Surrogate-model predictions

the monoclinic Co2Al9 (001)/post-perovskite CaPtO3 (011) interface was studied in surrogate r2SCAN+rVV10 (remark: this method failed a lab check: work of separation), where its separation work equals 3.4 J m-2.
the rhombohedral BiAlO3 (11-20)/orthorhombic Sb2S3 (100) interface was studied in surrogate r2SCAN+rVV10, where its separation work equals 0.6 J m-2.